Estimates for ideal, clean interfaces

Li2Se(110) (Fm-3m)/BaHBr(001) (P4/nmm)
functional: ML-predicted r²SCAN+rVV10
interfacial work of separation: 0.23 J m-2

ZnAl2O4(001) (spinel type)/Be(0001) interface
functional: ML-predicted r²SCAN+rVV10
remark: this method failed a lab check: a work of adhesion's change between two substrates
interfacial work of separation: 0.93 J m-2

LaInO3(010) (orthorhombic perovskite type)/Cu(111) interface
functional: ML-predicted r²SCAN+rVV10
remark: this method failed a lab check: a work of adhesion's change between two substrates
interfacial work of separation: 2 J m-2

PtCoO2(0001) (R-3m)/Al5C3N(0001) (P63/mmc)
functional: ML-predicted r²SCAN+rVV10
remark: this method failed a lab check: work of separation
interfacial work of separation: 3.82 J m-2

Fm-3m RbBr(100) on Fm-3m NaH(100)
functional: ML-predicted r²SCAN+rVV10
interfacial work of separation: 0.2 J m-2

CaMg2N2(0001) (P-3m1)/Na3Sb(0001) (P63/mmc)
functional: ML-predicted r²SCAN+rVV10
interfacial work of separation: 0.44 J m-2

IrGe4(0001) (P3121)/CuAlTe2(103) (I-42d)
functional: ML-predicted r²SCAN+rVV10
remark: this method failed a lab check: work of separation
interfacial work of separation: 1.3 J m-2

P6422 TaSi2(10-11) on P6322 BaAl2O4(0001)
functional: ML-predicted r²SCAN+rVV10
remark: this method failed a lab check: work of separation
interfacial work of separation: 1.29 J m-2

YOF(0001) (R-3m)/GeSb2Te4(0001) (R-3m)
functional: ML-predicted r²SCAN+rVV10
interfacial work of separation: 0.24 J m-2

SrAgP(10-12) (P63/mmc)/K2UO4(001) (I4/mmm)
functional: ML-predicted r²SCAN+rVV10
interfacial work of separation: 0.58 J m-2

Ca2Si(100) (Pnma)/TeO2(101) (P41212)
functional: ML-predicted r²SCAN+rVV10
interfacial work of separation: 2.7 J m-2

LaPb3(111) (Pm-3m)/Co(110) (Fm-3m)
functional: ML-predicted r²SCAN+rVV10
interfacial work of separation: 2.62 J m-2

Pm-3m YMg(110) on Pmmn CuTe(001)
functional: ML-predicted r²SCAN+rVV10
interfacial work of separation: 1.71 J m-2

Ba(110) on ScN(001) (rock salt structure)
functional: ML-predicted r²SCAN+rVV10
remark: this method failed its lab check
interfacial work of separation: 0.66 J m-2

Ni2Ge(100) (Pnma)/Bi4Ge3O12(100) (I-43d)
functional: ML-predicted r²SCAN+rVV10
remark: this method failed a lab check: work of separation
interfacial work of separation: 1.14 J m-2

Fm-3m ThN(100) on I4/m Ba2CaWO6(001)
functional: ML-predicted r²SCAN+rVV10
remark: this method failed a lab check: work of separation
interfacial work of separation: 1.84 J m-2

Mg(0001) (P63/mmc)/ZrGe2(021) (Cmcm)
functional: ML-predicted r²SCAN+rVV10
interfacial work of separation: 1.6 J m-2

Pm-3m TmMg(110) on Pnma Ca3SiO(001)
functional: ML-predicted r²SCAN+rVV10
remark: this method failed a lab check: work of separation
interfacial work of separation: 1.21 J m-2

P6/mmm AlB2(0001) on R-3m RbHoO2(0001)
functional: ML-predicted r²SCAN+rVV10
remark: this method failed a lab check: work of separation
interfacial work of separation: 0.49 J m-2

Ti6O(0001) (P-31c)/WB2(0001) (P63/mmc)
functional: ML-predicted r²SCAN+rVV10
interfacial work of separation: 7.72 J m-2

TiTc(111) (Pm-3m)/PtSn2(111) (Fm-3m)
functional: ML-predicted r²SCAN+rVV10
interfacial work of separation: 4.07 J m-2

CoSn(20-21) (P6/mmm)/ZrRu(100) (Pm-3m)
functional: ML-predicted r²SCAN+rVV10
interfacial work of separation: 3.39 J m-2

Lu(10-10) (P63/mmc)/CdSe(10-10) (P63mc)
functional: ML-predicted r²SCAN+rVV10
remark: this method failed a lab check: work of separation
interfacial work of separation: 2.15 J m-2

Pd(001) on V2C(111) (ζ-Fe2N structure)
functional: ML-predicted r²SCAN+rVV10
remark: this method has passed no lab check, and failed one on pairs that react
interfacial work of separation: 4.22 J m-2